Estimates, from a fitted model

Columns: ML-estimated fundamental gap [electron-volts]; ML-estimated high-frequency dielectric constant; ML-estimated dielectric constant; ML-estimated modulus of rigidity [GPa]
Rb$_{4}$PbCl$_{6}$: 4.30, 2.72, 8.4, 7.1
Ca2HfIrS5.4Se0.6: 1.34, 7.2, 16.5, 30.5
Na$_{2}$Hg(SnS$_{3}$)$_{2}$ (#130): 2.50, 4.91, 10.9, 10.3
As$_{0.94}$Cr$_{0.06}$S$_{3}$: 1.97, 5.8, 8.0, 8.5
Al0.54Sc1.46O3 (C2/m): 6.00, 3.83, 13.3, 91
Cs2SnBr4.56I1.44: 2.15, 3.57, 7.6, 5.8
Cd6PS5Cl: 2.10, 5.7, 12.2, 19.0
In$_{0.56}$Ga$_{0.44}$Sb: 0.35, 14.9, 16.5, 26.1